A fitted model's guesses for possibly hypothetical materials (not simulated directly):

ML-DFT (r2SCAN) run on C19H18O in C2, (100) surface finished: ionization potential = 4.84 eV
ML-r²SCAN+rVV10 run on TmYO4(010) surface in Cm, monoclinic (remark: 4f levels left out) finished: ionization potential = 4.53 eV
ML-r²SCAN+rVV10 run on Zn2BaF6(10-11) surface in P-31m, trigonal finished: ionization potential = 7.68 eV
ML-r²SCAN+rVV10 run on TlSi2BaSe4(011) surface in I222, orthorhombic finished: ionization potential = 4.57 eV
ML-r²SCAN+rVV10 run on FeKSeS(11-1) surface in C2, monoclinic finished: ionization potential = 4.71 eV
ML-DFT (r2SCAN) run on In2Ti2O7 in C2/m, (001) surface finished: ionization potential = 7.36 eV
ML-DFT (r2SCAN) run on magnesium cyanamide(100) surface in Pnma, orthorhombic finished: ionization potential = 5.83 eV
ML-DFT (r2SCAN) run on GeAsH(01-13) surface in P3m1, trigonal finished: ionization potential = 5.23 eV
ML-r²SCAN+U+rVV10 run on Cs2Sc2Hf3O10 in I4/mmm, (103) surface finished: ionization potential = 4.99 eV
ML-DFT (r2SCAN) run on SnPbCu2Cs4(100) surface in Pmmn, orthorhombic finished: ionization potential = 1.48 eV
ML-DFT (r2SCAN) run on barium sulphide(211) surface in Pm-3m, cubic finished: ionization potential = 4.08 eV
ML-r²SCAN+U run on copper gallium oxide(01-12) surface in R-3m, rhombohedral finished: ionization potential = 5.14 eV
ML-r²SCAN+rVV10 run on CsMgCl3 in P63/mmc, (10-10) surface finished: ionization potential = 6.53 eV
ML-DFT (r2SCAN) run on BaZrV2O8 in C2/m, (10-3) surface finished: ionization potential = 7.40 eV
ML-DFT (r2SCAN) run on Si3O4NF in Amm2, (017) surface finished: ionization potential = 7.55 eV
ML-r²SCAN+rVV10 run on C10H16O4(120) surface in P-1, triclinic finished: ionization potential = 5.96 eV
ML-DFT (r2SCAN) run on C34H44(21-1) surface in P-1, triclinic finished: ionization potential = 4.97 eV
ML-r²SCAN+rVV10 run on AlRbTe2(102) surface in I-42d, tetragonal finished: ionization potential = 4.80 eV
ML-r²SCAN+U+rVV10 run on NiCO3 in R-3, (0001) surface finished: ionization potential = 6.33 eV
ML-DFT (r2SCAN) run on PbBeS2(11-20) surface in R3m, rhombohedral finished: ionization potential = 5.37 eV
ML-r²SCAN+rVV10 run on ReSr4Na5O10(151) surface in C2/m, monoclinic finished: ionization potential = 3.61 eV
ML-DFT (r2SCAN) run on Zn11Na2S12(113) surface in P-4m2, tetragonal finished: ionization potential = 5.78 eV
ML-DFT (r2SCAN) run on PbZr2Mg3O8(113) surface in P41, tetragonal finished: ionization potential = 5.29 eV
ML-DFT (r2SCAN) run on Cu2CaSiTe4(001) surface in I-42m, tetragonal finished: ionization potential = 5.17 eV
ML-r²SCAN+rVV10 run on YCsI4(110) surface in C2/c, monoclinic finished: ionization potential = 5.86 eV
ML-r²SCAN+rVV10 run on Hg3TeO2 in Cc, (101) surface finished: ionization potential = 5.40 eV
ML-DFT (r2SCAN) run on SnCa3S4(010) surface in Cmmm, orthorhombic finished: ionization potential = 4.38 eV
ML-DFT (r2SCAN) run on TaFrTeO6(110) surface in Imma, orthorhombic finished: ionization potential = 5.16 eV
ML-DFT (r2SCAN) run on GaScN2(01-12) surface in P3121, trigonal finished: ionization potential = 4.57 eV
ML-r²SCAN+rVV10 run on Al6CON4(001) surface in P21, monoclinic finished: ionization potential = 5.40 eV
ML-r²SCAN+rVV10 run on HfF4·3H2O(11-1) surface in P21/c, monoclinic finished: ionization potential = 8.53 eV
ML-r²SCAN+rVV10 run on Bi2OCl4(0001) surface in R-3m, rhombohedral finished: ionization potential = 7.79 eV